Estimates for ideal, clean interfaces

estimated r2SCAN+rVV10 predicts that YAg(111)/Ni3C(01-12) has a work of separation of 3.97 J/m².